Machine-learning estimates, not calculations

| formula | space group | case | theory | remark | result |
|---|---|---|---|---|---|
| silicon | - | Ag_Si-Cl_Si complex | estimated HSE06 | shallow levels aren't counted | transition level below conduction band (+1/0) 0.5 eV |
| polar orthorhombic HfO2 | - | complex of a single Si atom replacing Hf and a single O atom replacing Hf at nearest-neighbour separation | ML-predicted HSE06 | shallow levels aren't counted | ε(+2/+1) measured down from the conduction band edge 4.82 eV |
| monoclinic ZrO2 | P21/c | W on the Zr sublattice as a nearest neighbour of C occupying one O site | ML-HSE06 | shallow levels aren't counted | +6/+4 transition level relative to the CBM (downward) 2.97 eV |
| α-Al2O3 | - | Fe-on-Al substitution and substitutional F on the O site on neighbouring sites | ML-predicted HSE06 | shallow levels aren't counted | distance of the 0/-1 level below the conduction band 1.29 eV |
| hexagonal La2O3 | P-3m1 | S on O's site next to interstitial Li | estimated HSE06 | shallow levels aren't counted | distance of the +1/-1 level below the conduction band 0.35 eV |
| β-SiC | - | nearest-neighbour pair of O at a site normally held by C and the Zn_C substitutional defect | ML-HSE06 | shallow levels aren't counted | +2/+1 transition level relative to the CBM (downward) 1.89 eV |
| Si2N2O | Cmc21 | interstitial C atom directly beside Ni at an interstitial site | surrogate HSE06 | shallow levels aren't counted | 0/-1 thermodynamic level below the CBM 2.49 eV |